VRh3 on AlAs(001)
functional: ML-r2SCAN with HSE06 band edges
remark: this method failed a lab check
Schottky barrier Φ_n: 0.95 eV

rhombohedral CaHfTeO6 (R3m)
functional: ML-r²SCAN
hole effective mass m_p*: 4.7 m₀

orthorhombic AcMg2FePt12Rh4 (Cmcm), (0 4 1) slab
functional: ML-r²SCAN
specific surface energy: 1.79 J/m2

film of Mg2NF(001) (I4_1/amd) on NaHF2(11-20) (R-3m)
functional: ML-r2SCAN+rVV10 with HSE06 band edges
valence band offset (Mg2NF relative to NaHF2): 5.46 eV

triclinic SrMgZrTiZn2O8 (P-1)
functional: ML-r²SCAN
electron effective mass: 2.9 m₀

cubic NiGaCr4S8 (F-43m)
functional: ML-r²SCAN
electron effective mass: 1.26 m₀

Li5ScF8 (P2), neutral Li vacancy, Li-rich
functional: ML-r²SCAN
formation energy: 7.45 eV

Ga2AsSb(110)/Er interface
functional: ML-r²SCAN
interface energy: -3.09 J/m2

monoclinic CdAu2F8 (P2_1/c)
functional: ML-r²SCAN
electronic dielectric constant: 2.77

TmRhAl (Pnma), (101) surface
functional: ML-r²SCAN
work function Φ: 3.31 eV

triclinic AgCa5NOF12 (P1)
functional: ML-HSE06+D3
ΔE_f: -3.23 eV/atom

GaN(000-1)/Na interface
functional: ML-r²SCAN
interface energy: 1.44 J/m2

orthorhombic Mg2FeO4 (Cmmm), Mg–Fe antisite pair, charge: 0
functional: ML-r²SCAN
energy required to interchange two atoms on nearby lattice sites: 1.93 eV

orthorhombic Rb2TiP2 (Ibam), (0 3 1) slab, from the bulk band edges
functional: ML-HSE
IP: 2.72 eV

monoclinic Mg3ZnIrN2F6 (C2)
functional: ML-r2SCAN+rVV10
remark: without LO-TO splitting
highest Γ-point phonon frequency: 794 cm^-1

orthorhombic Nb3Cu6SbO16 (Immm)
functional: ML-r2SCAN+U+rVV10
incompressibility: 189 GPa

Sm3Er2Pt2Pb (I-42m), (103) surface
functional: ML-r²SCAN
work function Φ: 3.14 eV

tetragonal MgHg4Zn3S8 (P-4)
functional: ML-r2SCAN+rVV10
modulus of rigidity (G): 20.4 GPa

tetragonal CoScZrO5 (P4mm)
functional: ML-r2SCAN+U
modulus of rigidity (G): 67 GPa

crystalline MoNbC2/HfO2 gate stack, with 2 O/nm² at the interface
functional: ML-r²SCAN
remark: a learned potential made the glass
unrelaxed W_ad: 2.82 J/m2

CoAl(110)/ZnGa2O4(001) (spinel structure) interface
functional: ML-r2SCAN+rVV10 with HSE06 band edges
Schottky barrier Φ_n: 0.67 eV

MgBr2(0001) (P-3m1) deposited on ZnS(110) (F-43m)
functional: ML-r2SCAN+rVV10
remark: this method failed a lab check
work of separation (WoS): 0.18 J/m2

amorphous Ga63Zr37 oxynitride with 22% N
functional: ML-r2SCAN with HSE06's shift
remark: a learned potential made the glass; this method failed a lab check
estimated band gap energy by the Tauc method: 3.67 eV

trigonal Cs2Sn2Te3 (P3_121)
functional: ML-r2SCAN and r2SCAN+rVV10
static dielectric constant κ: 14.5

P2N7I12Cl (P-1)
functional: ML-r2SCAN+rVV10
estimated VBM–CBM gap: 1.40 eV

monoclinic Ag2CdSiTeSe3 (Cm), F(Se) center
functional: ML-HSE
remark: further charges may be stable
(+/0) level relative to the valence band maximum: 1.20 eV

triclinic Cu2BiCl2 (P-1)
functional: ML-HSE
estimated VBM–CBM gap: 0.26 eV

TaB(010) (Cmcm) deposited on AlAs(110) (F-43m)
functional: ML-r2SCAN+rVV10
remark: this method failed a lab check
work of separation (WoS): 3.19 J/m2

RbMgVO4·6H2O (F-43m)
functional: ML-r²SCAN
incompressibility: 33.7 GPa

cubic K6CdF8 (Fm-3m)
functional: ML-HSE
estimated VBM–CBM gap: 6.84 eV

triclinic MgIn2Sb3Rh3S7 (P1), T = 300 K
functional: ML-r²SCAN
isotopically pure κ_ph: 6.1 W m-1 K-1

triclinic RuAs4 (P-1), T = 300 K
functional: ML-r²SCAN
isotopically pure κ_ph: 18.4 W m-1 K-1